| Crystal | Symmetry | System | Method | Remark | Result |
|---|---|---|---|---|---|
| BaYSc4Te8 | No. 10 | neutral barium monovacancy, barium chemical potential at its upper limit | ML-r2SCAN+rVV10 | - | E_form 3.1 eV |
| Th4Be3ZnC6 | Immm | - | ML-DFT (r2SCAN) | - | electrical resistivity at 300 K 57 micro-ohm cm |
| ordered Ge0.5Sn0.5 | No. 186 | tin diffusion via vacancies, ion charge: -3, path: the easiest | ML-r2SCAN on a learned potential's paths | - | migration energy ΔEm 0.7 eV |
| CsH2PO4 (CDP) | No. 14 | - | ML-DFT (r2SCAN) | - | mh 19 m_0 |
| Ti2Ru5Si | No. 55 | - | ML-DFT (r2SCAN) | - | formation energy per atom -0.6 eV atom⁻¹ |
| Y11CrF36 | No. 1 | chromium monovacancy | ML-r2SCAN with HSE06 band edges | further charges may be stable | acceptor ionization energy (0/1−) 2.2 eV |
| TiMoGa | No. 225 | - | ML-DFT (r2SCAN) | - | Drude plasma frequency 4.5 eV |
| Sm2OS2 | No. 36 | (110)-oriented surface, from the bulk band edges | ML-DFT (r2SCAN) | 4f levels left out | VBM depth below vacuum 5.6 eV |
| SiOsO3 | No. 148 | - | ML-r2SCAN+U+rVV10 | - | shear elastic modulus 128 GPa |
| LaVO4 (lanthanum orthovanadate) | No. 63 | (112)-oriented surface | ML-DFT (r2SCAN) | - | VBM depth below vacuum 7.0 eV |
| film of WGe2 on c-BN(001) | - | - | ML-DFT (r2SCAN) | - | interface energy per unit area 4.6 J/m2 |
| Cu7O3 | No. 148 | - | ML-r2SCAN+rVV10 | - | compression modulus 100 GPa |
| non-crystalline As–Te–Se–S (18 at.% As, 32 at.% Te, 32 at.% Se and 18 at.% S) | - | - | ML-r2SCAN+rVV10 | a learned potential made the glass | density 4.6 g/cm^3 |
| amorphous W76Mo24 oxynitride with 43% N | - | - | ML-r2SCAN+rVV10 | a learned potential made the glass | density 7.4 g/cm^3 |
| ZrNi3 on AlP(001) | - | - | ML-r2SCAN with HSE06 band edges | this method failed a lab check | electron injection barrier 0.6 eV |
| Mg4InPSe4 | No. 44 | - | ML-hybrid DFT (HSE06) | - | formation energy per atom -1.2 eV atom⁻¹ |
| amorphous SiO2/HfO2 with a mixed-oxide dipole layer (75% Ge, 25% Sm) | - | - | ML-DFT (r2SCAN) | a learned potential made the glass; this method failed a lab check; the HfO2 is largely crystalline | gate threshold voltage shift -0.17 V |
| Ti2CrP2AuAl2 | No. 115 | - | ML-DFT (r2SCAN) | - | predicted VBM–CBM gap 0.0 eV |
| amorphous SiO2/HfO2 with a mixed-oxide dipole layer (75% Al, 25% Po) | - | - | ML-DFT (r2SCAN) | a learned potential made the glass; this method failed a lab check; the HfO2 is largely crystalline | gate threshold voltage shift -0.40 V |
| non-crystalline HfLaTiOx (Hf:La:Ti = 58:33:9) | - | - | ML-r2SCAN with HSE06's shift | a learned potential made the glass; this method failed a lab check | predicted Tauc band gap 4.7 eV |
| non-crystalline Hf-doped ZrO2 (12 cation % Hf) | - | - | ML-DFT (r2SCAN) | a learned potential made the glass | static dielectric constant 24 |
| La2Mn2Te5 | No. 46 | - | ML-r2SCAN+rVV10 | - | mh 0.6 m_0 |
| TaTl2Cr2InO10 | No. 69 | neutral oxygen monovacancy, oxygen chemical potential at its upper limit | ML-DFT (r2SCAN) | - | E_form 1.9 eV |
| a-ZrO2 covered by largely disordered AuTi, with 7 interfacial O atoms per nm² | - | - | ML-DFT (r2SCAN) | a learned potential made the glass; this method failed a lab check | metal gate effective work function 4.0 eV |
| La3Mg2Sn | Cmmm | - | ML-DFT (r2SCAN) | - | shear elastic modulus 22 GPa |
| BaSrMg2Ta2N6 | P-1 | - | ML-HSE06+D3 | - | formation energy per atom -1.2 eV atom⁻¹ |
| CaTiCo2Pd4O15 | No. 146 | - | ML-DFT (r2SCAN) | - | predicted VBM–CBM gap 0.4 eV |
| La10YCoGe2 | No. 8 | - | ML-DFT (r2SCAN) | - | predicted VBM–CBM gap 0.0 eV |
| Ag3NbO4 | No. 31 | nitrogen-on-oxygen substitution | ML-hybrid DFT (HSE06) | further charges may be stable | (1+/0) CTL above the VBM 0.3 eV |
| SnCa2 | No. 74 | - | ML-DFT (r2SCAN) | - | formation energy per atom -0.7 eV atom⁻¹ |
| Pb2Cu2AlH12 | P-1 | - | ML-DFT (r2SCAN) | - | shear elastic modulus 10 GPa |
| Rb2NbVS2Cl6 | No. 5 | - | ML-hybrid DFT (HSE06) | - | predicted VBM–CBM gap 2.3 eV |